These calculated values have been blurred a little, so none is exact.

Result for Cl on O's site next to interstitial H in Cu2O (Pn-3m), approximate DFT-HSE06 level, trap level E_t − E_v (+1/0): 0.5 eV.
Next is the complex formed by a boron-on-silicon substitution and an aluminum-on-silicon substitution in hafnon (hafnium(IV) silicate) (remark: Al_Si–B_Si can rearrange into a lower defect), where approximate PBE0 puts the trap level E_t − E_v (-1/-2) at about 1.8 eV.
The predicted conduction band offset ΔE_c (positive if lower in ZnTe) for the ZnTe/Hg₀.₄₃₇₅Cd₀.₂₅Mg₀.₃₁₂₅Se heterojunction, strained to ZnTe (001), using approximate HSE06 + spin-orbit coupling, is about -1.64 eV.
Next is a vertical MoSi₂N₄/PtTeS heterostructure of monolayers (remark: this method failed a lab check: barrier for holes), where approximate r2SCAN+rVV10 with HSE06 band edges puts the valence band offset ΔE_v (positive if lower in MoSi₂N₄) at -0.25 eV.
Method: approximate r2SCAN+rVV10; property: interfacial work of separation; structure: orthorhombic GeSe(100) covered by orthorhombic PtO₂(100); value: about 1.60 J/m2.
This section concerns Os in Ir at 400 K, whose lowest site segregation energy ΔE_seg in approximate DFT-r2SCAN is -0.14 eV.
In the approximate DFT-HSE06 description of the complex formed by a magnesium-on-gallium substitution and a calcium-on-gallium substitution in alpha-gallium mononitride, the pair binding energy (neutral defects, energy released on pairing) is 0.12 eV.
The pair binding energy (Ga_Si′ + Te_Si•• -> (Ga_Si-Te_Si)•, energy released on pairing) for the complex formed by a tellurium substitutional and a gallium substitutional in elemental silicon-I, according to approximate DFT-HSE06, is about 1.05 eV.
The approximate r2SCAN (VASP, relaxed) value of the change in electron Schottky barrier height for the Se_Si defect at film site 6 of Si/a-Ti₀.₅₀Si₀.₅₀ interface sample 10 (coordination environment: 5 Ti, 1 Si) is 0.0 eV.
The approximate r2SCAN+rVV10 result for the energy per unit area to separate the interface into unrelaxed slabs of VS₂/monolayer SnS₂ is about 0.52 J/m2.
Density functional theory with approximate HSE06 (VASP, unrelaxed) puts the segregation energy E_seg from the bulk for Si-site In at the junction of amorphous Ti₀.₅₀Si₀.₅₀ with Si (wide sample no. 10, plane 1, site no. 1, local environment: 1 Ti, 4 Si) at about -0.82 eV.
For the valence band offset ΔE_v (positive if lower in GaAs₀.₃₁₂₅Sb₀.₆₈₇₅) for AlP0.5Sb0.5/GaAs0.3125Sb0.6875 on InP(001), the approximate HSE06 + spin-orbit coupling value is -0.82 eV.
